# Output of a DFT surrogate for real and hypothetical materials

According to ML-DFT (r2SCAN), Ni75C25 glass (remark: a learned potential made the glass) has a volumetric mass density of 8.17 g/cc.
According to ML-r2SCAN+rVV10, Sb45Ag19Se24Te12 glass (remark: a learned potential made the glass) has a volumetric mass density of 6.39 g/cc.
At the ML-r2SCAN+rVV10 level, amorphous Si42Mg41B17 oxide (remark: a learned potential made the glass) shows a volumetric mass density of 2.59 g/cc.
At the ML-r2SCAN+rVV10 level, amorphous Ga35B30In25Sn10 oxide (remark: a learned potential made the glass) shows a volumetric mass density of 5.10 g/cc.
At the ML-r2SCAN+rVV10 level, amorphous Si86Al14 oxynitride with 45% N (remark: a learned potential made the glass) shows a volumetric mass density of 2.76 g/cc.
According to ML-r2SCAN+rVV10, 84.7GeO2-5.8In2O3-9.5WO3 glass (mol%) (remark: a learned potential made the glass) has a volumetric mass density of 4.23 g/cc.
According to ML-r2SCAN+rVV10, 62.3SiO2-28.4SrO-6B2O3-3.3Al2O3 glass (mol%) (remark: a learned potential made the glass) has a volumetric mass density of 2.96 g/cc.
At the ML-r2SCAN+rVV10 level, amorphous Ag27Bi63Se10 (remark: a learned potential made the glass) shows a volumetric mass density of 8.42 g/cc.
According to ML-DFT (r2SCAN), Mg55La26Hf19 glass (remark: a learned potential made the glass) has a volumetric mass density of 5.18 g/cc.
At the ML-r2SCAN+rVV10 level, 73.4ZrO2-26.6Ta2O5 glass (mol%) (remark: a learned potential made the glass) shows a volumetric mass density of 6.65 g/cc.
According to ML-r2SCAN+rVV10, Al0.48La0.25B0.17Zr0.1O0.926N0.416 glass (remark: a learned potential made the glass) has a volumetric mass density of 4.33 g/cc.
According to ML-DFT (r2SCAN), amorphous Co56Ti32P5Fe7 (remark: a learned potential made the glass) has a volumetric mass density of 7.14 g/cc.
At the ML-r2SCAN+rVV10 level, amorphous Si44La24Ga20Zr12 oxide (remark: a learned potential made the glass) shows a volumetric mass density of 4.27 g/cc.
At the ML-r2SCAN+rVV10 level, amorphous Ta72Zn14In14 oxide (remark: a learned potential made the glass) shows a volumetric mass density of 7.48 g/cc.
According to ML-DFT (r2SCAN), Zr43N51Si6 glass (remark: a learned potential made the glass) has a volumetric mass density of 5.64 g/cc.
At the ML-r2SCAN+rVV10 level, 46.2GeO2-44ZnO-9.9Ga2O3 glass (mol%) (remark: a learned potential made the glass) shows a volumetric mass density of 4.91 g/cc.
At the ML-r2SCAN+rVV10 level, amorphous As38Si9Se53 (remark: a learned potential made the glass) shows a volumetric mass density of 4.11 g/cc.
According to ML-r2SCAN+rVV10, Sb44Ge22Se34 glass (remark: a learned potential made the glass) has a volumetric mass density of 5.43 g/cc.
At the ML-r2SCAN+rVV10 level, 44.4PbO-23.3WO3-11.1La2O3-21.1HfO2 glass (mol%) (remark: a learned potential made the glass) shows a volumetric mass density of 7.72 g/cc.
At the ML-r2SCAN+rVV10 level, Ge28Sb16As7Se49 glass (remark: a learned potential made the glass) shows a volumetric mass density of 4.89 g/cc.
According to ML-DFT (r2SCAN), P48Si30Zr22 glass (remark: a learned potential made the glass) has a volumetric mass density of 4.19 g/cc.
At the ML-r2SCAN+rVV10 level, 87ZnO-9Ga2O3-4In2O3 glass (mol%) (remark: a learned potential made the glass) shows a volumetric mass density of 5.58 g/cc.
According to ML-r2SCAN+rVV10, 74Y2O3-26Al2O3 glass (mol%) (remark: a learned potential made the glass) has a volumetric mass density of 4.71 g/cc.
According to ML-DFT (r2SCAN), Ni38Nb49W13 glass (remark: a learned potential made the glass) has a volumetric mass density of 10.13 g/cc.
According to ML-r2SCAN+rVV10, Sn26As26Te39Se9 glass (remark: a learned potential made the glass) has a volumetric mass density of 5.63 g/cc.
At the ML-r2SCAN+rVV10 level, Ge35As13Se37Zr15 glass (remark: a learned potential made the glass) shows a volumetric mass density of 4.98 g/cc.
According to ML-r2SCAN+rVV10, 75.4In2O3-14TeO2-10.5HfO2 glass (mol%) (remark: a learned potential made the glass) has a volumetric mass density of 6.94 g/cc.
According to ML-r2SCAN+rVV10, Zr0.57Al0.43O0.801N0.656 glass (remark: a learned potential made the glass) has a volumetric mass density of 4.69 g/cc.
At the ML-r2SCAN+rVV10 level, 49.4SiO2-17.6P2O5-32.9CaO glass (mol%) (remark: a learned potential made the glass) shows a volumetric mass density of 2.63 g/cc.
According to ML-r2SCAN+rVV10, amorphous Sb39Te29Se32 (remark: a learned potential made the glass) has a volumetric mass density of 5.54 g/cc.
At the ML-r2SCAN+rVV10 level, amorphous Sb36Ge8Se56 (remark: a learned potential made the glass) shows a volumetric mass density of 5.10 g/cc.
At the ML-r2SCAN+rVV10 level, amorphous La65Fe35 oxynitride with 42% N (remark: a learned potential made the glass) shows a volumetric mass density of 6.02 g/cc.